Calculated results with some random noise added

[approximate HSE06] monoclinic HfO2, Sn_Hf substitutional defect with Mg on the Hf sublattice as its nearest neighbour (remark: the host may rearrange around Mg_Hf–Sn_Hf(+2); the host may rearrange around Mg_Hf(+1)): fixed-charge binding energy for Mg_Hf(+1) + Sn_Hf(+1) → Mg_Hf–Sn_Hf(+2) = 0.67 eV